Estimates, from a fitted model

We take the ML-estimated elastic constant C11 of BaAgF3 to be 95 GPa.
We take the ML-estimated elastic constant C11 of Sr3MgTa2Se9 to be 91 GPa.